Estimated by a model fitted to DFT

estimated HSE06 run on beta-Ga2O3, As on O's site next to Nb on Ga's site finished: binding energy (positive if they attract) (Fermi level at the conduction band's bottom) = 0.38 eV
estimated HSE06 run on 3C-SiC, F on Si's site next to Mg on Si's site finished: stabilization energy of the pair in F_Si(+1) + Mg_Si(-1) → F_Si–Mg_Si(0) = 2.33 eV
ML-estimated HSE06 run on monoclinic HfO2, Ba on Hf's site next to Fe on Hf's site finished: association energy for Ba_Hf(0) + Fe_Hf(+1) → Ba_Hf–Fe_Hf(+1) = 1 eV
surrogate HSE06 run on α-Al2O3, Mo_Al-Mn_i complex finished: binding energy for E_F pinned at the valence band's top = -3.56 eV
surrogate HSE06 run on wurtzite GaN, Te atom occupying a N site beside Sc in place of one Ga atom finished: binding energy (positive if they attract) (Sc_Ga(0) + Te_N(+1) → Sc_Ga–Te_N(+1)) = 0.1 eV
surrogate HSE06 run on low quartz (SiO2), nearest-neighbour pair of C at an interstitial site and a single F atom replacing O finished: binding energy (Fermi level at the valence band's top) = -1.68 eV
ML-predicted HSE06 run on wurtzite AlN, nearest-neighbor pair of an extra, interstitial Na atom and a Sn atom occupying an Al site finished: reaction energy gain for Sn_Al(-1) + Na_i(+1) + e⁻ → Sn_Al–Na_i(-1) = 1.21 eV